Neither calculated nor measured, every value below is a machine-learned model's estimate of what the named method would find. Some random noise has been added.

Question: For a film of Au(001) on TaN-ended Ta2N(10-11) (ε-Fe2N structure) with an amount of S equivalent to 0.94 ML at the interface (remark: not checked against measurements), what is the relaxed work of separation (impurity left on the energetically preferred surface) in ML-estimated r2SCAN? Answer: about 0.57 J/m².
For reference, the ML-estimated r2SCAN relaxed separation energy per unit area for a film of TiN(001) on ε-TaN-type TaN(11-20) with 0.19 ML of H at the interface (remark: not checked against measurements) is about 0.4 J/m².
With exchange and correlation described by ML-estimated r2SCAN+rVV10, the work of adhesion (energy per area to part the interface into relaxed surfaces, leaving the impurity where the energy is lower) for the Mg(0001)/Ti-ended 211 MAX-type Ti2GaC(0001) stack with 1.2e15 F atoms per square centimetre between the layers (remark: this method has passed no lab check, and failed one on pairs that react) is about 0.8 J/m2.
The ML-estimated r2SCAN+rVV10 value of the relaxed adhesion energy (work per area to split the interface, minimized over which surface keeps the impurity) for a film of Sn(100) on PtSi(111) (MnP structure) with N at 2.3 atoms per nm² at the interface (remark: this method has passed no lab check, and failed one on pairs that react) is 1.72 J/m2.
System: NiAl(110) on Si-ended 312 MAX-type Ti3SiC2(0001) with 2.2 H atoms per square nanometre between them (remark: this method has passed no lab check, and failed one on pairs that react); functional: ML-estimated r2SCAN+rVV10; relaxed work of separation: 2.5 J/m2.
Next is Mo(110) deposited over C at 0.33 monolayer coverage on BaO-ended BaTiO3(001) (cubic perovskite structure) (remark: not checked against measurements), where ML-estimated r2SCAN puts the relaxed work of adhesion at 0.8 J/m2.
We consider Ni(001) on Mg-ended cubic perovskite-type KMgF3(001) with Si impurities at 3.8e14 cm⁻² where the two meet (remark: not checked against measurements), for which the ML-estimated r2SCAN work of separation after relaxation is 0.5 J/m².
We consider the Sn(100)-on-B-ended aluminium diboride-type ScB2(11-21) interface carrying 0.50 ML of Cl (remark: this method has passed no lab check, and failed one on pairs that react), for which the ML-estimated r2SCAN+rVV10 relaxed separation work (lower of the values for leaving the impurity on the film or on the substrate) is 0.9 J/m2.
